Estimated by a model fitted to DFT

When platinum (111) in contact with tugarinovite-structured molybdenum dioxide (100) is calculated with surrogate r²SCAN+rVV10 (remark: this method has passed no lab check, and failed one on pairs that react), the work of separation is 1.63 J/m2.

We ran surrogate r²SCAN+rVV10 on orthorhombic disilicon dinitride oxide (100) on tetragonal cadmium diarsenide (110) and found that its work of separation is 1.57 J/m2.

When hexagonal rhenium (10-11) on tetragonal scandium vanadate (110) is calculated with surrogate r²SCAN+rVV10 (remark: this method failed a lab check: work of separation), the work of separation is 2.14 J/m2.

When hcp osmium (0001) on cubic Ta3Al2C (110) is calculated with surrogate r²SCAN+rVV10, the work of separation is 4.86 J/m2.

We ran surrogate r²SCAN+rVV10 on cubic hafnium nitride (100) on tetragonal hafnium oxide (001) (remark: this method failed a lab check: work of separation) and found that its work of separation is 2.04 J/m2.

We ran surrogate r²SCAN+rVV10 on cubic lithium antimonide (100) on hexagonal magnesium telluride (10-10) and found that its work of separation is 0.76 J/m2.

When R-3c IrF3(10-14) on Pnma ScAlO3(100) is calculated with surrogate r²SCAN+rVV10, the work of separation is 2.97 J/m2.

We ran surrogate r²SCAN+rVV10 on cubic zirconium nitride (100) on cubic lanthanum (100) and found that its work of separation is 2.07 J/m2.

We ran surrogate r²SCAN+rVV10 on silver (001) in contact with rock salt-structured hafnium carbide (110) (remark: this method has passed no lab check, and failed one on pairs that react) and found that its work of separation is 2.45 J/m2.

We ran surrogate r²SCAN+rVV10 on Pmmn TaNi3(010) on Cmce Ba5Sb4(201) (remark: this method failed a lab check: work of separation) and found that its work of separation is 2.38 J/m2.

We ran surrogate r²SCAN+rVV10 on orthorhombic YGe (001) on tetragonal chromium dioxide (101) and found that its work of separation is 2.67 J/m2.

When Fm-3m RbI(100) on R-3m Sr3P2O8(01-15) is calculated with surrogate r²SCAN+rVV10, the work of separation is 0.54 J/m2.